Output of a DFT surrogate for known or invented materials (not first-principles results).

Within ML-r²SCAN, the Pd–B antisite pair in hexagonal Pd7B3 (P6_3mc) (charge: 0) is found to have a close anti-site pair energy of 2.44 eV.
Within ML-r²SCAN, the Ge–Mg antisite pair in spinel Mg2GeO4 (charge: 0) is found to have a close anti-site pair energy of 2.36 eV.
The Bi–Ir antisite pair in monoclinic Bi2IrO6 (Pc) (charge: 0) was studied in ML-r²SCAN, where its close anti-site pair energy equals 1.74 eV.
Within ML-r²SCAN, the Sc–La antisite pair in monoclinic LaSc3Se6 (P2_1/m) (charge: 0) is found to have a close anti-site pair energy of 1.48 eV.